Surrogate-model predictions

We ran ML-predicted r²SCAN+rVV10 on I4/mmm VNi3(001) on P63/mmc V2AlC(0001) and found that its interfacial work of separation is 5.87 J/m2.
We ran ML-predicted r²SCAN+rVV10 on a ZrTe (11$\bar{2}$0)/cubic ZnS (111)B stack (remark: this method failed a lab check: work of separation) and found that its interfacial work of separation is 1.35 J/m2.
When a Ti$_{2}$GaN (10$\bar{1}$1)/MgSe (100) stack is calculated with ML-predicted r²SCAN+rVV10 (remark: this method failed a lab check: work of separation), the interfacial work of separation is 1.01 J/m2.
We ran ML-predicted r²SCAN+rVV10 on a Nb$_{5}$Te$_{4}$ (110)/MgO (100) stack (remark: this method failed a lab check: work of separation) and found that its interfacial work of separation is 0.31 J/m2.